crystal	symmetry	functional	result
ScHf₂Sn	Cmcm, no. 63	ML-r2SCAN	position of the lowest plasmon resonance 16 eV
CaNiGa₃	Cmcm, no. 63	ML-r2SCAN	percentage of solar radiation absorbed by an opaque slab 39 %
Gd5Lu3O12	I212121	ML-r²SCAN shifted to the HSE06 gap	birefringence (λ = 589 nm) 0.0017
In₅TcAu₄	P4/mmm, no. 123	ML-r2SCAN	ρλ along the worst axis 22 ×10⁻¹⁶ Ω m²